Estimates for ideal, clean interfaces

P63/mmc PtSn(10-11) on P63/mmc PdTe(10-10); ML-r²SCAN+rVV10; work of separation: 1.52 J/m²
L12 CuAu3(111)/orthorhombic Ca2SnO4(010) interface; ML-r²SCAN+rVV10 (remark: this method failed a lab check: work of separation); work of separation: 1.19 J/m²